HgZn<sub>3</sub>Se<sub>4</sub> (space group Pmn2<sub>1</sub>), Ga dopant on a Zn site (Ga<sub>Zn</sub>); ML-r2SCAN+rVV10 with HSE06 band edges (remark: further charges may be stable); transition level above valence band (+1/0) 1.7 eV
AgCd<sub>2</sub>InS<sub>4</sub> (space group I-42m), O dopant on a S site (O<sub>S</sub>); ML-DFT-HSE06 (remark: further charges may be stable); transition level above valence band (+1/0) 0.0 eV